Formula  Space group  Theory  Predicted bandgap energy [eV]
ordered BiSb1.5P1.5  No. 1  ML-DFT-HSE06  0.00
ordered NbV2GeSe0.5S5.5  No. 187  ML-DFT-HSE06  0.12